Estimates from a network trained on simulations for materials that may not exist (not simulated directly).

Within ML-r²SCAN shifted to the HSE06 gap, BaGdIO6 (space group P-31c) is found to have a direct absorption edge (α = 10 μm⁻¹) of 5.7 eV.

Mn2In2Cu3Ag3Sn2O12 (space group C2) was studied in ML-r²SCAN+U shifted to the HSE06 gap, where its direct absorption edge (α = 10 μm⁻¹) equals 3.1 eV.

SeBrI (space group P-1) was studied in ML-r²SCAN+rVV10 shifted to the HSE06 gap, where its direct absorption edge (α = 10 μm⁻¹) equals 2.3 eV.

Within ML-r²SCAN+U+rVV10 shifted to the HSE06 gap, Li2WCl6 (space group R-3) is found to have a direct absorption edge (α = 10 μm⁻¹) of 3.0 eV.

Within ML-r²SCAN+U shifted to the HSE06 gap, Nb2NiO6 (space group P4_2/mnm) is found to have a direct absorption edge (α = 10 μm⁻¹) of 4.2 eV.

schafarzikite-type ZnSb2O4 was studied in ML-r²SCAN shifted to the HSE06 gap, where its direct absorption edge (α = 10 μm⁻¹) equals 4.4 eV.

Within ML-r²SCAN shifted to the HSE06 gap, Y4O4Se3 (space group Amm2) is found to have a direct absorption edge (α = 10 μm⁻¹) of 2.4 eV.

Within ML-r²SCAN+rVV10 shifted to the HSE06 gap, GeBi7S9I7 (space group Pm-3m) is found to have a direct absorption edge (α = 10 μm⁻¹) of 2.5 eV.

Within ML-r²SCAN shifted to the HSE06 gap, ZrAgF5 (space group C2/c) is found to have a direct absorption edge (α = 10 μm⁻¹) of 6.9 eV.

Within ML-r²SCAN shifted to the HSE06 gap, SnFrAs (space group P6_3mc) is found to have a direct absorption edge (α = 10 μm⁻¹) of 1.8 eV.

AlSiO2N (space group C2/c) was studied in ML-r²SCAN shifted to the HSE06 gap, where its direct absorption edge (α = 10 μm⁻¹) equals 7.9 eV.

Bi2N2O3 (space group P2) was studied in ML-r²SCAN+rVV10 shifted to the HSE06 gap, where its direct absorption edge (α = 10 μm⁻¹) equals 3.5 eV.